Crystal & Space group & System & Method & Remark & Result \\
\hline
junction between Ba$_{0.5}$Ca$_{0.5}$Zr$_{0.5}$Hf$_{0.5}$O$_{3}$ and Pb$_{0.5}$Ba$_{0.5}$HfO$_{3}$, (001) orientation, at the in-plane lattice constant of PbHfO$_{3}$ & - & - & an ML model of a dielectric-dependent hybrid+SOC & this method failed a lab check & VBO (first layer − the second layer) -0.9 eV \\
cubic PbS (100)/tetragonal InGaP$_{2}$ (001) [zincblende (100)] interface & - & - & ML-r2SCAN+rVV10 with HSE06 band edges & - & VBO (film − the substrate) 0.1 eV \\
ZnTe (001) with an YIr overlayer & - & - & ML-r²SCAN & - & specific interfacial energy -0.2 J/m² \\
Sr6As3P & P21/c & - & ML-r2SCAN+rVV10 & - & hole effective mass m$_{h}$* 2.6 m_0 \\
Mg$_{2}$GeSiCl$_{4}$ & I-4 & - & ML-r²SCAN & - & r2SCAN-calculated ε$_{inf}$ 3.9 \\
YV(BO$_{3}$)$_{2}$ & R-3 & - & ML-r²SCAN & - & electron band mass 5 m_0 \\
(001)-oriented Si$_{30}$H$_{28}$Ge$_{2}$N$_{6}$O$_{10}$ surface & P-1 & from the bulk band edges & ML-HSE & - & E$_{vac}$ − E$_{VBM}$ 5.4 eV \\
C12H28N2O4Pd & P-1 & interstitial O & ML-r2SCAN with HSE06 band edges & further charges may be stable & trap level E$_{t}$ − E$_{v}$ (0/+1) 0.5 eV \\
La5Er10Mg4Cu2 & R-3m & - & ML-r²SCAN & 4f levels left out & predicted energy gap 0.0 eV \\
Tl$_{6}$In$_{6}$H$_{4}$Au$_{2}$Br$_{3}$Cl$_{3}$ & C2/m & - & ML-r2SCAN+rVV10 & - & predicted energy gap 0.4 eV \\
NaSb$_{4}$O$_{6}$At & P6/mmm & - & ML-r2SCAN+rVV10 & - & hole effective mass m$_{h}$* 0.8 m_0 \\
Ba4N2HI & R-3m & - & ML-r2SCAN+rVV10 & without LO-TO splitting & highest phonon wavenumber at q = 0 (without LO–TO splitting) 672 1/cm \\